Provenance: each value below was estimated by a machine-learned model emulating the named method, and none was calculated or measured. Some random noise has been added.

If you need the binding energy (cost of moving the two defects far apart, all species neutral) for Ba at a site normally held by Si and B at an interstitial site side by side in SiGe, ordered as zinc blende (the real alloy is random), estimated HSE06 gives 2.6 eV.
In estimated HSE06, the binding energy (separated minus paired, all defects neutral) associated with Fe occupying one Si site and a single Au atom replacing Si side by side in SiGe (F-43m) is 0.5 eV.
For a system consisting of one F atom in an interstitial position and the Se-on-Si substitution in adjacent positions in the SiGe lattice, the estimated HSE06 complex binding energy (sum of the two neutral formation energies minus that of the neutral pair) is 1.32 eV.
We report the estimated HSE06 stepwise interstitial binding energy for the Ti interstitial attached to a single Zn4V defect in silicon (remark: all defects neutral) as 1.7 eV.
The value we adopt for the estimated HSE06 binding energy (separated minus paired, all defects neutral) of a pair of adjacent defects in germanium comprising W on the Ge sublattice and the La_Ge substitutional defect is 1.8 eV.
The defect binding energy (pair and separate parts all uncharged, positive means bound) that estimated HSE06 assigns to the Ge monovacancy adjacent to substitutional Zr on the Ge site in Ge is 2.88 eV.
Note that the estimated HSE06 pair binding energy for the 1NN complex of Nb on a host lattice site with Ba on a host lattice site in Ge (remark: all defects neutral) is 2.90 eV.
Next is Si containing one Fe atom in an interstitial position attached to a dopant-vacancy complex of composition C2V, where estimated HSE06 puts the interstitial trapping energy (energy before capture minus energy after, neutral charge states throughout) at 3.42 eV.
We report the estimated HSE06 complex binding energy (sum of the two neutral formation energies minus that of the neutral pair) for Br on the Si sublattice adjacent to the F-on-Si substitution in SiGe, ordered as zinc blende (the real alloy is random) as 1.8 eV.
Applied to the Ta_i defect and a single Sr atom replacing Ge on neighbouring sites in SiGe, ordered as zinc blende (the real alloy is random), estimated HSE06 gives the neutral binding energy (referenced to the two isolated neutral defects, positive if pairing is favoured) as 2.7 eV.
In this work, the interstitial detachment energy (cost of moving the added interstitial far from the cluster, all species neutral) for the complex formed when the F interstitial joins a vacant site bordered by three C in substitutional positions in Ge (Fd-3m) at the estimated HSE06 level is 2.69 eV.
We consider a single Fe interstitial attached to a complex of one vacancy and two S on adjoining lattice sites in Si (Fd-3m), for which the estimated HSE06 interstitial binding energy (relative to the existing neutral cluster and a distant neutral interstitial, positive if bound) is 2.04 eV.
When an interstitial vanadium atom attached to a vacant site bordered by four Ga in substitutional positions in silicon is treated with estimated HSE06, the interstitial binding energy (relative to the existing neutral cluster and a distant neutral interstitial, positive if bound) is about 2.16 eV.
Applied to F at an interstitial site attached to a vacancy with four N on neighbouring lattice sites in Ge, estimated HSE06 gives the attachment energy (one extra neutral interstitial joining a neutral cluster, positive if bound) as about 1.5 eV.
For the overall cluster binding energy (all species neutral, positive when more stable than the fully separated parts) for the dopant-decorated vacancy Zn2V in Ge, the estimated HSE06 value is about 2.03 eV.
In the case of interstitial Na held at a cluster of three N substituted next to a vacancy in silicon, the trap binding energy (last interstitial only, all species neutral, positive if trapped) from estimated HSE06 is about 3.7 eV.
Turning to the first-neighbour pair formed by N substituting for Si and an interstitial Al atom in silicon (remark: all defects neutral), the estimated HSE06 pair binding energy amounts to 3.4 eV.
